A machine-learned model estimated all of the following values to approximate the stated functional; they are not calculations or measurements. Some random noise has been added.

Our ML-predicted r²SCAN estimate of the segregation energy (best interface site versus semiconductor bulk, negative values favour pile-up) for tellurium substituting for Ge at the junction of Pt$_{2}$Ga$_{3}$ (relaxed from COD 7221119) and Ge (100) (remark: an idealized interface) is -2.24 eV.
The segregation energy (best interface site versus semiconductor bulk, negative values favour pile-up) for indium on a host lattice site at an interface site in the TiSi/SiGe (100) stack (remark: an idealized interface), according to ML-predicted r²SCAN, is -0.9 eV.
As for substitutional aluminum at the interface between Yb and Si (100) (remark: an idealized interface), the segregation energy per atom (most stable interface position minus a position inside the semiconductor) with ML-predicted r²SCAN comes out at -1.5 eV.
Next is substitutional tin at the boundary between Si (110) and a film of Sc$_{3}$In (relaxed from COD 2310365) (remark: an idealized interface), where ML-predicted r²SCAN puts the best-site segregation energy at -0.40 eV.
Entry for an extra palladium atom between lattice sites sitting between the Hf$_{5}$Ge$_{3}$ film and the Si (110) surface (remark: an idealized interface): ML-predicted r²SCAN solute segregation energy (energy with the dopant at its preferred interface site less that with it in the semiconductor) = -2.8 eV.
For zirconium at an interstitial site at an interface site in the Ta$_{2}$Co/Si (100) stack (remark: an idealized interface), the segregation energy (minimum dopant energy over interface sites minus its energy within the semiconductor) expected from ML-predicted r²SCAN is -2.5 eV.
The ML-predicted r²SCAN segregation energy per dopant atom for a single niobium interstitial at the SiGe (110) face beneath a layer of NiSi (remark: an idealized interface) is -1.5 eV.
